# Learned estimates of DFT results for possibly hypothetical materials (not first-principles results)

At the ML-r2SCAN level, the (100) surface of ZnHfSeO6 (P42nm) shows an ionization potential (IP) of 7.9 eV.

According to ML-r2SCAN+rVV10, the (112) surface of Rb₃MgGaS₅ (P4̄m2) has an ionization potential (IP) of 3.8 eV.

According to ML-r2SCAN+rVV10, the (100) surface of MgSbTaO6 (P42nm) has an ionization potential (IP) of 8.1 eV.

At the ML-r2SCAN level, the (213̄1) surface of RhCrTeO₆ (P321) shows an ionization potential (IP) of 5.7 eV.

At the ML-r2SCAN+rVV10 level, the (022̄1) surface of LaPaTe₄ (R3̄m) shows an ionization potential (IP) of 5.2 eV.

At the ML-r2SCAN+U level, the (011) surface of C₂H₈AgClN₂O₄ (P2₁/c) shows an ionization potential (IP) of 5.7 eV.

At the ML-r2SCAN level, the (101) surface of Cs₄MnHg₃F₁₃ (I4₁/acd) shows an ionization potential (IP) of 5.3 eV.

At the ML-r2SCAN level, the (100) surface of Ba5Si2N6 (C2/c) shows an ionization potential (IP) of 1.5 eV.

At the ML-r2SCAN+rVV10 level, the (112̄0) surface of ordered CaSe₀.₂₅S₀.₇₅ (R3m) shows an ionization potential (IP) of 5.2 eV.

At the ML-r2SCAN level, the (100) surface of LiTm₇Mo₃O₂₀ (Iba2) (remark: 4f levels left out) shows an ionization potential (IP) of 6.2 eV.

At the ML-r2SCAN+rVV10 level, the (112̄0) surface of CaZn₄Se₅ (P3m1) shows an ionization potential (IP) of 5.6 eV.

At the ML-r2SCAN level, the (010) surface of Bi3O4F (P2/c) shows an ionization potential (IP) of 5.7 eV.